Surrogate-model predictions

P-3m1 MgBr2(0001)/R3m GeTe(11-20) was studied in surrogate r2SCAN+rVV10, where its W_sep equals 0.2 J/m2.
Within surrogate r2SCAN+rVV10, Ni(111) on NiSi2(110) (fluorite structure) (remark: this method has passed no lab check, and failed one on pairs that react) is found to have a W_sep of 4.08 J/m2.